Estimated by a model fitted to DFT

estimated r2SCAN+rVV10 predicts that Hf(0001) on a TiAl-terminated Ti$_{3}$AlN(111) (antiperovskite type) substrate (remark: this method has passed no lab check, and failed one on pairs that react) has a work of separation of 3.95 J/m².
estimated r2SCAN+rVV10 predicts that hexagonal VB$_{2}$(10-11) deposited on trigonal La$_{2}$O$_{2}$S(01-11) (remark: this method failed a lab check: work of separation) has a work of separation of 1.06 J/m².
estimated r2SCAN+rVV10 predicts that trigonal SiO$_{2}$(10-10) deposited on tetragonal Li$_{2}$CN$_{2}$(101) has a work of separation of 1.9 J/m².
estimated r2SCAN+rVV10 gives trigonal Ti$_{6}$O(0001) deposited on orthorhombic Ga(100) a work of separation of 3.41 J/m².
estimated r2SCAN+rVV10 gives cubic YMg(110) deposited on orthorhombic ZrGe$_{2}$(010) a work of separation of 2.92 J/m².
estimated r2SCAN+rVV10 gives tetragonal In(001) deposited on hexagonal YbSi$_{2}$(11-21) a work of separation of 1.14 J/m².
estimated r2SCAN+rVV10 predicts that P42/mnm V8N(100) on R-3m SnSb2Te4(0001) (remark: this method failed a lab check: work of separation) has a work of separation of 2.47 J/m².
estimated r2SCAN+rVV10 gives cubic Fe$_{4}$N(100) deposited on cubic GaN(110) (remark: this method failed a lab check: work of separation) a work of separation of 3.14 J/m².